In place of calculations or measurements, all entries below give a machine-learned model's estimate of what the named method would yield. Some random noise has been added.

Estimated r2SCAN | the TiN(001)/Hf-terminated HfB2(0001) stack with magnesium at a coverage of 0.41 ML between the layers (remark: not checked against measurements) | interfacial work of separation | 1.2 J m⁻²
Result for Y(0001) on Ta-terminated Ta2B(001) with carbon at a coverage of 1 ML between them (remark: not checked against measurements), estimated r2SCAN level, separation energy per unit area (after relaxation, impurity kept on the side that minimizes the energy): 4.1 J m⁻².
The estimated r2SCAN result for the separation energy per unit area (after relaxation, impurity kept on the side that minimizes the energy) of Ag(111) on Sr-terminated SrHfO3(010) with chlorine at a coverage of 0.18 ML where the two meet (remark: not checked against measurements) is 0.5 J m⁻².
For TiSi(001) coated with Ga(010), with nitrogen at 7.6 atoms per nm² at the boundary (remark: this method has passed no lab check, and failed one on pairs that react), the work of separation after relaxation at the estimated r²SCAN+rVV10 level of theory is 1.4 J m⁻².
The estimated r2SCAN value of the work of adhesion (energy per area to part the interface into relaxed surfaces, leaving the impurity where the energy is lower) for TiSi(001) covered first with 1.1e15 atoms/cm² of carbon and then with Au(111) (remark: not checked against measurements) is 0.6 J m⁻².
For a film of Bi(0001) on NiGe(011) with an amount of fluorine equivalent to 1.75 ML at the interface (remark: this method has passed no lab check, and failed one on pairs that react), estimated r²SCAN+rVV10 gives the work of separation after relaxation as 0.7 J m⁻².
The estimated r²SCAN+rVV10 number for the relaxed work of separation (cost per unit area of detaching the film, with the impurity on the more favourable face) of the Ga(010)/4H-type SiC(11-20) interface with 1.9 manganese atoms per square nanometre (remark: this method failed its lab check) is 2.3 J m⁻².
The estimated r2SCAN data give the relaxed work of separation (impurity left on the energetically preferred surface) for an interface holding 5.5e14 chlorine atoms per square centimetre between Sn(100) and TiSi(210) (remark: not checked against measurements) as 0.18 J m⁻².
For the work of adhesion (energy per area to part the interface into relaxed surfaces, leaving the impurity where the energy is lower) for NiAl(110) on VB(101) with fluorine impurities at 4.4e14 cm⁻² where the two meet (remark: this method has passed no lab check, and failed one on pairs that react), the estimated r²SCAN+rVV10 value is about 2.2 J m⁻².
We consider Cu(111) on Nb2C(01-11) with carbon impurities at 9.9e14 cm⁻² between them (remark: this method has passed no lab check, and failed one on pairs that react), for which the estimated r²SCAN+rVV10 relaxed separation energy per unit area is about 3.11 J m⁻².
The relaxed film-substrate work of separation obtained with estimated r2SCAN for a film of Ni(111) on ZrN(110) with 0.59 ML of hydrogen at the interface (remark: not checked against measurements) is about 2.07 J m⁻².
For a film of Sn(100) on Ta2O5(100) with a sheet density of 6.6e14 phosphorus atoms per cm² at the interface (remark: not checked against measurements), the work of adhesion (energy per area to part the interface into relaxed surfaces, leaving the impurity where the energy is lower) expected from estimated r2SCAN is 0.25 J m⁻².
When an interface holding a sheet density of 2.8e14 chlorine atoms per cm² between TiAl(101) and AlF3(01-12) (remark: not checked against measurements) is treated with estimated r2SCAN, the interfacial work of separation (both surfaces relaxed, impurity retained by the one that binds it more strongly) is about 0.3 J m⁻².
Result for the RuAl(110)/β-gallia-type Al2O3(100) interface with 6.1 atoms/nm² of hydrogen (remark: this method failed a lab check: a work of adhesion's change between two substrates), estimated r²SCAN+rVV10 level, relaxed interfacial work of separation: about 0.5 J m⁻².
As for C-terminated WC(0001) covered first with aluminum at 12.5 atoms per nm² and then with Pd(111) (remark: not checked against measurements), the work of separation after relaxation with estimated r2SCAN comes out at about 4.59 J m⁻².
This section concerns In(101) on Al-terminated LiAlO2(101) with 1 ML of hydrogen between them (remark: this method failed a lab check: a work of adhesion's change between two substrates), whose relaxed adhesion energy (work per area to split the interface, minimized over which surface keeps the impurity) in estimated r²SCAN+rVV10 is about 0.5 J m⁻².
